Surrogate-model predictions (not first-principles results):

Calculations on P42/mnm SnO2(100) on P42/mnm ZnSb2O6(100) with ML-r2SCAN+rVV10 with HSE06 band edges yield a valence band step from the substrate to the film of 0.05 eV.